formula; symmetry; case; functional; lattice thermal conductivity κ_pure of isotopically pure material [W m-1 K-1]
monoclinic Ca3 K2 O10 Si3; C2/c, #15; temp. 300 K; ML-DFT (r2SCAN); 2.34